Machine-learning estimates for real and hypothetical materials

With ML-r²SCAN, we obtain for Zr5MnZn15IrPd18Ru4 (P4/mmm, tetragonal) a room-temperature resistivity of 27.8 μΩ-cm.
Calculations on amorphous Si38B28Fe25In9 oxide with ML-r2SCAN+rVV10 (remark: a learned potential made the glass) yield a Young's modulus of 55 GPa.
Calculations on O vacancy in BiGeTaO6 (P312) (in the growth that favours it most) with ML-r2SCAN with HSE06 band edges (remark: further charges may be stable) yield a formation energy with the Fermi level at midgap of 1.14 eV.
Calculations on ordered Sr0.75Ca0.25As0.5P0.5Pt (P3m1, trigonal) with ML-r²SCAN yield a bulk modulus B of 86 GPa.
With ML-r2SCAN+rVV10 with HSE06 band edges, we obtain for P63/mmc WS2(0001) on R3m ZrCl2(0001) a valence-band offset (WS2 minus ZrCl2) of -0.75 eV.
With ML-HSE06 with spin–orbit coupling, we obtain for the interface of ZnSe0.6875Te0.3125 with ZnSe, pseudomorphic on ZnSe(001) (remark: this method failed a lab check) a valence-band offset (ZnSe0.6875Te0.3125 minus ZnSe) of 0.61 eV.
With ML-r2SCAN+rVV10, we obtain for P63/mmc ScTe(10-10) on P21/m MoTe2(001) (remark: this method failed a lab check) a work of separation (WoS) of 0.33 J/m^2.
With ML-r2SCAN+rVV10 with HSE06 band edges, we obtain for a Ta (110)/LiC (011) Schottky contact, lattice match 4 (remark: this method failed a lab check) a φ_Bn of 0.49 eV.